Estimates, from a fitted model

# ML-estimated lattice thermal conductivity [W/mK]; ML-estimated linear thermal expansivity [ppm/°C]; ML-estimated total thermal conductivity [W/(cm K)]
beryllium strontium antimonide (BeSr2Sb2) (space group P-3m1), 1.8, 14.5, 0.0184
TiSiPd2, 2.6, 13.3, 0.084
lutetium nickel cobalt antimonide (LuNi0.87Co0.13Sb), 3.8, 11.1, 0.0279
intermetallic SrZn2Bi2 (space group P-3m1), 1.8, 16.1, 0.0188
barium silver telluride (BaAg2Te2), 0.50, 17.9, 0.00465
rubidium titanium selenide (Rb3Ti8Se6), 4.7, 18.7, 0.0226
CeTeS, 2.4, 14.9, 0.0128
P2Au, 2.5, 10.7, 0.0269
VCrP, 15, 9.8, 0.091
Eu0.96Fe4Sb8.358As3.582 (space group Im-3), 1.8, 13.1, 0.0184
ytterbium platinum iron antimonide (Yb0.94Pt0.04Fe3.96Sb12.07), 1.2, 13.3, 0.0149
samarium cobalt copper sulfide (Sm6CoCuS11), 1.7, 11.2, 0.0120
intermetallic HfSc2Fe, 9, 10.0, 0.132